Estimates, from a fitted model

For each compound: ML-estimated energy gap [electronvolts]; ML-estimated formation enthalpy [eV/atom]; ML-estimated volume modulus [GPa]; ML-estimated Debye temperature [kelvin]
Na₄Mg(SnSe₃)₂: 2.0, -1.0, 29, 209
K₂Ga₃AgSe₆: 1.9, -0.9, 28, 190
Na₂V₄O₁₁: 1.2, -2.4, 56, 427
Cd₅AlInSe₈: 2.0, -0.75, 42, 187
SnO₁.₈S₀.₂ (Pbcn, No. 60): 2.9, -1.8, 160, 445
KTa(VO₄)₂: 2.6, -2.6, 40, 322
Mg₀.₆Cd₀.₄S: 3.7, -1.3, 59, 283
Cu₃NbS₃.₃₉Se₀.₆₁ (P-43m, No. 215): 2.5, -0.69, 45, 286
Na₂CdSn₂S₆: 2.6, -0.80, 24, 197
LiI0.1Br0.9O2 (Imm2): 3.5, -0.9, 25, 252
In₃.₂Ga₀.₈Se₃: 0.9, -0.48, 32, 200
KB₃As₂S₁₀: 2.8, -0.51, 16, 233
K2Li2La2Ge6O17: 5.1, -2.4, 70, 394
BaGaBO4 (Pnma): 5.1, -2.8, 80, 369
Gd₃N₆Br₁₇C₂₄H₆₆O₃: 3.5, -0.43, 13, 213
Co0.94Al0.06Nb2Ag3O9: 1.8, -1.7, 130, 337
In₈Se₁₃.₅₅S₁.₄₅: 1.6, -0.55, 33, 182
Ti₀.₉₄Co₀.₀₆O₂ (P4₂/mnm, No. 136): 2.9, -3.2, 220, 737
CaSe3B2: 2.5, -0.9, 37, 265
KMo6Br13: 2.3, -0.9, 15, 132
In₀.₃₆Ga₀.₆₄Se: 1.6, -0.67, 32, 194
LaGa₃B₄O₁₂: 6.0, -2.7, 160, 544
Zn3Ga2Ge3Sb2P6: 1.5, -0.26, 75, 368
Ru₃.₇₅Ti₁.₂₅Sb₃: 0.28, -0.40, 170, 340
YBiTeO6: 3.3, -2.1, 130, 377
RbFe₅H₂O₉ (P2₁/c, No. 14): 1.9, -1.6, 100, 443
MnB₂S₂As₂: 1.6, -0.43, 48, 319
Cd₄GeO₆: 2.6, -1.5, 130, 333
La₃CoNiS₇: 1.0, -1.7, 64, 279
YbH3S3: 2.7, -0.9, 33, 272
SmFe₂BiO₆: 1.8, -2.2, 150, 396
Cs₃AgSb₂.₄As₁.₆Se₈: 1.3, -0.62, 19, 145